ML estimates for possibly hypothetical materials (not calculations)

Formula, Space group, Theory, Estimated band gap Eg [eV]
Y4AlGaSb3Rh2Au2, "P4/nmm, no. 129", ML-r²SCAN, 0.00
La5PdSe4, I4/m, ML-rev-vdW-DF2, 0.00
Fe5In3Sb2, Cmcm, ML-r²SCAN, 0.00
ScCuAl, "P-62m, no. 189", ML-r²SCAN, 0.00
Ca2MnTaO6, "P21/m, no. 11", ML-r2SCAN+U, 1.06
ScPd3Y2, Cmmm, ML-r²SCAN, 0.00
Mg2Al3In3Au6, "Cmce, no. 64", ML-r²SCAN, 0.00
HfPd2Ag, "I4/mmm, no. 139", ML-r²SCAN, 0.00
Ba2Sc6Te9, "P-62m, no. 189", ML-r²SCAN, 0.00
Sc4AlTe2Ir2Pt8, P-3m1, ML-r²SCAN, 0.00
NbMo2Ga2, "P4/mbm, no. 127", ML-r2SCAN+rVV10, 0.00
C12H15Br2NO4, "P-1, no. 2", ML-r2SCAN+rVV10, 3.19